Machine-learning estimates, not calculations

According to estimated HSE06, a Ba-for-Hf substitution next to an interstitial Na atom (Ba_{Hf}–Na_{i}) in monoclinic hafnium dioxide (P21/c) has an E_b (E_F at midgap, energy released on pairing) of 0.72 eV. At the ML-estimated HSE06 level, Re on Cd's site next to Ti on Cd's site in zinc-blende CdTe (F-43m) shows an E_b (Re_{Cd}^+ + Ti_{Cd}^+ → (Re_{Cd}-Ti_{Cd})^2+, energy released on pairing) of -0.12 eV. According to surrogate HSE06, a Cd-for-Ga substitution next to a Sn-for-Ga substitution (Cd_{Ga}–Sn_{Ga}) in gallium(III) arsenide (GaAs) has an E_b (neutral pair from neutral constituents, energy released on pairing) of 1.62 eV. At the surrogate HSE06 level, a La-for-Al substitution next to a La-for-Al substitution (La_{Al}–La_{Al}) in aluminium nitride (AlN) shows an E_b (La_{Al}^0 + La_{Al}^0 + e⁻ → (La_{Al}-La_{Al})^-, energy released on pairing) of -0.01 eV. According to ML-predicted HSE06, an In-for-Al substitution next to a Si-for-Al substitution (In_{Al}–Si_{Al}) in alpha-aluminium oxide (R-3c) has an E_b (E_F at the VBM, energy released on pairing) of -0.12 eV. At the ML-predicted HSE06 level, a Nb-for-Zn substitution next to an interstitial H atom (Nb_{Zn}–H_{i}) in indium gallium zinc oxide (InGaZnO4) (P2/m) (atomically ordered alloy) shows an E_b (E_F at the CBM, energy released on pairing) of -0.17 eV. According to ML-estimated HSE06, Ga on C's site next to interstitial Fe in C (Fd-3m) has an E_b (neutral pair from neutral constituents, energy released on pairing) of 4.51 eV. According to ML-HSE06, a C-for-B substitution next to a Si-for-B substitution (C_{B}–Si_{B}) in hexagonal boron nitride has an E_b (neutral pair from neutral constituents, energy released on pairing) of 0.94 eV.